{"compound": "Ta3Pt2B4", "space_group": "Immm", "method": "ML-r²SCAN", "reflectance (650 nm) [%]": 54.2}
{"compound": "YIn2Fe", "space_group": "P4/mmm", "method": "ML-r²SCAN", "reflectance (650 nm) [%]": 58.1}
{"compound": "CaAg7Zn4", "space_group": "P-3m1", "method": "ML-r²SCAN", "reflectance (650 nm) [%]": 85.0}
{"compound": "LaMgFeIn2", "space_group": "P4/mmm", "method": "ML-r²SCAN", "reflectance (650 nm) [%]": 51.8}
{"compound": "Se4Pt5Au", "space_group": "Ccc2", "method": "ML-r²SCAN", "reflectance (650 nm) [%]": 54.0}
{"compound": "Zr4Ir", "space_group": "I4/m", "method": "ML-r²SCAN", "reflectance (650 nm) [%]": 59.2}
{"compound": "Zr4C2SF2", "space_group": "R3m", "method": "ML-r²SCAN", "reflectance (650 nm) [%]": 52.2}
{"compound": "SrLaCdO4", "space_group": "I4mm", "method": "ML-r2SCAN+U", "reflectance (650 nm) [%]": 14.0}